The following values are all machine-learning estimates of the named functional's results, rather than calculations or measurements. Some random noise has been added.

The entry for the nearest-neighbour configuration of an extra Pd atom between lattice sites and the Zn monovacancy in ZnO records the surrogate HSE06 pair stabilization energy (energy saved by combining two neutral defects into a neutral complex) as 4.92 eV.
We report the surrogate HSE06 neutral-pair binding energy for the Zr vacancy and the H_i defect in adjacent positions in the ZrSiO4 lattice as 5.6 eV.
With exchange and correlation described by surrogate HSE06, the neutral-state binding energy for the Hf_i defect as a nearest neighbour of a single La atom replacing Sn in SnO (P4/nmm) is about 0.6 eV.
The surrogate HSE06 pair binding energy (energy of the isolated neutral defects minus that of the neutral pair) for interstitial Pt captured by the Si vacancy in HfSiO4 (I41/amd) is 9.5 eV.
Density functional theory with surrogate HSE06 puts the pair binding strength (energy by which the neutral pair lies below its separate neutral constituents) for interstitial Sc directly beside an interstitial vanadium atom in Y2O3 at 0.5 eV.
Our surrogate HSE06 estimate of the binding energy (cost of moving the two defects far apart, all species neutral) for an extra Cu atom between lattice sites paired with a single N interstitial at nearest-neighbour distance in 3C-SiC is about 1.8 eV.
The surrogate HSE06 number for the neutral-pair binding energy of Cr at an interstitial site and an extra H atom between lattice sites on neighbouring sites in HfZrO4 (Pc) is about 0.5 eV.
In this work, the binding energy for an extra S atom between lattice sites captured by the V_O defect in SiO2 (remark: all defects neutral) at the surrogate HSE06 level is about 6.6 eV.
Question: For the 1NN complex of Ba occupying one Zn site with the Ru_i defect in zinc-blende ZnS, what is the pair binding energy (neutral charge states, negative if unbound) in surrogate HSE06? Answer: about 0.7 eV.
With surrogate HSE06, the defect-pair binding energy for substitutional Co on the Ga site and the Pt interstitial in adjacent positions in the zinc-blende GaSb lattice (remark: all defects neutral) is 1.18 eV.
With surrogate HSE06, the neutral-pair binding energy for a single Mn interstitial with the Sr_Si substitutional defect as its nearest neighbour in β-Si3N4 is about 5.15 eV.
For the neutral-pair binding energy of MgO with S occupying one O site sitting right next to Ti on the Mg sublattice, surrogate HSE06 yields 0.2 eV.
Our surrogate HSE06 estimate of the defect-pair binding energy for the S interstitial and one Ca atom in place of a host Si atom on neighbouring sites in β-Si3N4 (remark: all defects neutral) is 3.2 eV.
We report the surrogate HSE06 neutral-pair binding energy for P occupying one Mo site paired with N on the Se sublattice at nearest-neighbour distance in monolayer MoSe2 as 0.87 eV.
The short answer is that the surrogate HSE06 binding energy (neutral pair relative to its separate neutral parts, positive if bound) for the first-neighbour pair formed by a single Ni atom replacing Ga and a single Co interstitial in Ga2O3 (C2/m) is 1.8 eV.
The surrogate HSE06 result for the pair stabilization energy (energy saved by combining two neutral defects into a neutral complex) of N substituting for Se adjacent to the Mo vacancy in monolayer MoSe2 is 1.0 eV.
